crystal	space group	system	method	remark	result
LiFeGeO4	Pc	-	ML-HSE06	-	high-frequency relative permittivity 3.1
R3m InGaZnO$_{4}$(11-20) contacted by Im-3m Nb(110)	-	-	ML-r²SCAN+rVV10 with HSE06 band edges	this method failed a lab check	n-type SBH -0.2 eV
ordered In$_{0.5}$Al$_{0.5}$P	P-4m2	C$_{P}$ defect	ML-HSE06	further charges may be stable	acceptor ionization energy (0/-) 0.1 eV
triclinic CuWY₂O₇	P1	-	ML-r²SCAN+U	-	rigidity modulus 67 GPa
amorphous In46Sn41W13 oxide	-	-	ML-r²SCAN+rVV10	a learned potential made the glass	formation energy per atom (E$_{form}$) -1.8 eV per atom
Hf$_{2}$PtO$_{2}$	I4/mmm	-	ML-PBEsol	-	bulk resistivity at room temperature 27 uOhm cm
Sc$_{10}$Sn$_{6}$N	P-31m	-	ML-r2SCAN	-	predicted VBM–CBM gap 0.0 eV
ZnSiSb$_{2}$	I-42d	-	ML-r²SCAN+rVV10	-	m$_{e}$* 0.3 mₑ
a-GeTeS (atomic ratio Ge:Te:S = 19:10:71)	-	-	ML-HSE06	a learned potential made the glass	predicted band gap excluding tail states 2.6 eV
C$_{15}$H$_{16}$AlSb$_{3}$S	P-1	-	ML-r²SCAN+rVV10	-	m$_{e}$* 2.2 mₑ
GaAs$_{1-x}$P$_{x}$ (x = 0.3125)/Ge, (001) orientation, at the in-plane lattice constant of GaAs	-	-	ML-HSE06 with spin–orbit coupling	this method failed a lab check	conduction band lineup (second layer measured from the first layer) -0.2 eV
a-GeSiAs (atomic ratio Ge:Si:As = 25:57:18)	-	-	ML-r²SCAN+D3	a learned potential made the glass	formation energy per atom (ΔE$_{f}$) -0.3 eV per atom
film of P6$_{3}$/mmc ScTe(10-10) on Fm-3m Ca(100)	-	-	ML-r²SCAN+rVV10	this method failed a lab check	work of separation per unit area 0.8 J/m²
TiN(110) contact to monolayer Sb$_{2}$Te$_{3}$	-	-	ML-r²SCAN+rVV10	-	unrelaxed work of separation W$_{sep}$ 1.6 J/m²
SnHf/a-HfO$_{2}$ gate stack, with 7 O/nm² at the interface	-	-	ML-r2SCAN	a learned potential made the glass; this method failed a lab check	gate electrode EWF 3.9 eV
AgSb$_{2}$S$_{4}$	C2/c	Vac$_{S}^{0}$ defect, S-rich limit	ML-r²SCAN+rVV10	-	E$_{form}$ 0.4 eV